Surrogate-model predictions

Crystal & Functional & Remark & Work of separation [J/m2] \\
\hline
orthorhombic CsS(011) grown on tetragonal cadmium tin arsenide (110) & estimated r2SCAN+rVV10 & - & 0.39 \\
P6/mmm NdGa2(0001) on I4/mcm Cr5B3(112) & estimated r2SCAN+rVV10 & - & 3.81 \\
cubic barium oxide (100) grown on cubic strontium sulfide (100) & estimated r2SCAN+rVV10 & - & 0.43 \\
cubic niobium-tin(110) grown on cubic lithium chloride (100) & estimated r2SCAN+rVV10 & this method failed a lab check: work of separation & 0.58 \\
tetragonal cadmium diarsenide (100) grown on tin selenide (100) (Pnma) & estimated r2SCAN+rVV10 & - & 0.59 \\
P63/m Nb3Se4(11-20) on P63/mmc Zr3Al3C5(0001) & estimated r2SCAN+rVV10 & - & 1.28 \\
Pm-3m TmAu(111) on Pm-3m HfRu(100) & estimated r2SCAN+rVV10 & - & 3.48 \\
trigonal silicon nitride (10-10) grown on perovskite praseodymium scandate (100) & estimated r2SCAN+rVV10 & - & 3.11 \\